Rough figures, taken from calculations and perturbed at random.

The short answer is that the approximate r2SCAN+rVV10 with HSE06 band edges conduction-band edge of the top layer above that of the bottom layer for monolayer LaOBr stacked on monolayer MoTeS is 2.50 eV.
The approximate DFT-HSE06 result for the E(Si site, 2nd Si$_{0.75}$Ge$_{0.25}$ atomic layer) − E(main interface site) of Si$_{0.75}$Ge$_{0.25}$ on (001) Si with Al substitution for either Ge or Si at the interface (1.69×10¹⁴ cm⁻²) (remark: the alloy is an ordered stand-in) is 0.0 eV.
Estimated segregation energy from bulk Si$_{0.75}$Ge$_{0.25}$ for Si$_{0.75}$Ge$_{0.25}$ on (110) Si with Be substitution for either Ge or Si at the interface (0.6×10¹⁴ cm⁻²) (remark: the alloy is an ordered stand-in) (approximate DFT-r2SCAN): about 0.1 eV.
For a system consisting of interstitial O at the GaP/Si(001) interface (1.69×10¹⁴ cm⁻²), the approximate DFT-r2SCAN partition energy ΔE$_{part}$ (GaP − Si) is about 1.45 eV.
In the approximate DFT-r2SCAN description of Ge replacing Al or Ga at the interface of Al$_{0.25}$Ga$_{0.75}$N grown on GaN(0001) (0.95×10¹⁴ cm⁻²), the segregation energy from bulk Al$_{0.25}$Ga$_{0.75}$N is about -0.02 eV.
Method: approximate DFT-r2SCAN; property: E$_{m}$ (3D); structure: interstitial Co diffusion in strontium titanium oxide (I4/mcm, tetragonal, tetragonal, q=+2, unpaired electrons: 1) (remark: The search reached its limit of time before it had tried every likely hop, so a lower path is likelier than usual; If the spin changes on the way, to 3 unpaired electrons, the barrier in r2SCAN could be as low as 1.56 eV; If the spin changes on the way, to 3 unpaired electrons, the barrier in HSE06 could be as low as 1.48 eV); value: 1.74 eV.
Applied to a complex of a Ca atom occupying a Zr lattice site and a C atom occupying an O lattice site (CaZr–CO) in monoclinic zirconium oxide (P2$_{1}$/c, monoclinic), approximate DFT-r2SCAN gives the metastable (4−/3−) CTL above the VBM as 3.01 eV.
Result for Br as an interstitial at the interface of Ge on Si(110) (1.59×10¹⁴ per cm²) (remark: another sort of site lies lower), approximate DFT-HSE06 level, segregation energy from bulk Si: -0.2 eV.
